Machine-learning estimates, not calculations

- Pt5Se4 (001) (P2_1/c)/HfC (100) (Fm-3m) interface: estimated r2SCAN+rVV10 work of separation per unit area 1.56 J m-2
- TiO2 (100) (P4_2/mnm)/LaNbO4 (010) (C2/c) interface: estimated r2SCAN+rVV10 work of separation per unit area 0.69 J m-2
- Li (100) (Im-3m)/ZrAl3 (001) (I4/mmm) interface: estimated r2SCAN+rVV10 work of separation per unit area 1.97 J m-2
- GeSb2Te4 (0001) (R-3m)/Ga2O3 (01-12) (R-3c) interface: estimated r2SCAN+rVV10 work of separation per unit area 0.41 J m-2
- PrMg (100) (Pm-3m)/YSi2 (101) (I4_1/amd) interface: estimated r2SCAN+rVV10 work of separation per unit area 2.47 J m-2
- KBr (001) (rock salt type) with an Au (111) overlayer: estimated r2SCAN+rVV10 (remark: this method failed a lab check: a work of adhesion's change between two substrates) interface separation energy 0.48 J m-2
- P6/mmm TaB2(0001) on C2/m TaAs2(20-1): estimated r2SCAN+rVV10 work of separation per unit area 3.8 J m-2
- R-3 ZnSnF6(01-12) on Pnma YF3(010): estimated r2SCAN+rVV10 work of separation per unit area 0.59 J m-2
- WB (001) (I4_1/amd)/C (111) (Fd-3m) interface: estimated r2SCAN+rVV10 (remark: this method failed a lab check: work of separation) work of separation per unit area 5.28 J m-2
- CoGa (110) (Pm-3m)/BaH2 (100) (Pnma) interface: estimated r2SCAN+rVV10 (remark: this method failed a lab check: work of separation) work of separation per unit area 1.5 J m-2
- V3Sn (100) (Pm-3n)/Sr4As2O (001) (I4/mmm) interface: estimated r2SCAN+rVV10 (remark: this method failed a lab check: work of separation) work of separation per unit area 1.92 J m-2
- FeNi3 (100) (Pm-3m)/Pt (111) (Fm-3m) interface: estimated r2SCAN+rVV10 work of separation per unit area 5.29 J m-2